Rough figures, taken from calculations and perturbed at random.

Next is a defect pair of phosphorus-site sulfur and indium-site magnesium (SP–MgIn) in indium phosphide, where approximate HSE06 puts the binding energy (positive if they attract) (between neutral defects) at 1.90 eV.
For C on O's site next to Lu on Hf's site in monoclinic HfO2 (P21/c), the binding energy (positive if they attract) (between neutral defects) expected from approximate HSE06 is about 3.21 eV.
Question: For a defect pair of arsenic-site tellurium and gallium-site indium (TeAs–InGa) in gallium arsenide, what is the binding energy (positive if they attract) (between neutral defects) in approximate HSE06? Answer: about 0.5 eV.
The binding energy (positive if they attract) (between neutral defects) that approximate HSE06 assigns to N on O's site next to interstitial H in HfSiO4 (I41/amd) is 5.39 eV.
With exchange and correlation described by approximate HSE06, the binding energy (positive if they attract) (between neutral defects) for In on Hf's site next to Lu on Hf's site in monoclinic HfO2 (P21/c) (remark: the host may rearrange around In_Hf–Lu_Hf(0)) is about 1.7 eV.
For a defect pair of a fluorine interstitial defect and zirconium-site magnesium (F_i–Mg_Zr) in monoclinic zirconia (P21/c, #14) (remark: Mg_Zr–F_i(-1) can rearrange into a lower defect; Mg_Zr–F_i can rearrange into a lower defect; the host may rearrange around F_i(0); F_i can rearrange into a lower defect), we find the approximate HSE06 binding energy (positive if they attract) (between neutral defects) to be about 0.56 eV.
Here the binding energy (positive if they attract) (between neutral defects) for a defect pair of gallium-site silicon and gallium-site silicon (SiGa–SiGa) in gallium arsenide is given by approximate HSE06 as -0.49 eV.
Note on a defect pair of a substitutional antimony dopant and a substitutional indium dopant (SbGe–InGe) in germanium: binding energy (positive if they attract) (between neutral defects) with approximate HSE06 is about 1.12 eV.
Density functional theory with approximate HSE06 puts the binding energy (positive if they attract) (between neutral defects) for a defect pair of phosphorus-site nitrogen and indium-site magnesium (NP–MgIn) in indium phosphide at about 0.93 eV.
Estimated binding energy (positive if they attract) (between neutral defects) for a defect pair of arsenic-site selenium and arsenic-site nitrogen (SeAs–NAs) in gallium arsenide (approximate HSE06): -0.10 eV.
Note on a defect pair of aluminum-site magnesium and oxygen-site chlorine (MgAl–ClO) in corundum (alumina): binding energy (positive if they attract) (between neutral defects) with approximate HSE06 is about 8.01 eV.
With exchange and correlation described by approximate HSE06, the binding energy (positive if they attract) (between neutral defects) for a defect pair of an oxygen vacancy and hafnium-site tin (VO–SnHf) in m-hafnium oxide is 2.22 eV.
The table lists the approximate HSE06 binding energy (positive if they attract) (between neutral defects) for a defect pair of hafnium-site lutetium and hafnium-site lanthanum (LuHf–LaHf) in monoclinic hafnium oxide (P21/c, #14) (remark: the host may rearrange around La_Hf–Lu_Hf(0)) as about 0.7 eV.
The approximate HSE06 functional places the binding energy (positive if they attract) (between neutral defects) for a defect pair of zirconium-site lanthanum and zirconium-site calcium (LaZr–CaZr) in monoclinic zirconia (P21/c, #14) (remark: the host may rearrange around Ca_Zr–La_Zr(0); the host may rearrange around Ca_Zr(0)) at 0.82 eV.
System: a defect pair of zirconium-site silicon and oxygen-site fluorine (SiZr–FO) in monoclinic zirconia; functional: approximate HSE06; binding energy (positive if they attract) (between neutral defects): about 1.0 eV.
For a defect pair of an oxygen vacancy and an oxygen vacancy (VO–VO) in beta-gallium oxide (C2/m, #12), the binding energy (positive if they attract) (between neutral defects) expected from approximate HSE06 is 0.25 eV.
Entry for a defect pair of beryllium-site lithium and beryllium-site boron (LiBe–BBe) in bromellite (beryllium oxide): approximate HSE06 binding energy (positive if they attract) (between neutral defects) = about 8.58 eV.
